Surrogate-model predictions

1. monoclinic HfO2, pair made of an oxygen interstitial and an iron-on-hafnium substitution: ML-predicted hybrid DFT (HSE06) binding energy (positive if they attract) (Fe_Hf(0) + O_i(0) → Fe_Hf–O_i(0)) 0.71 eV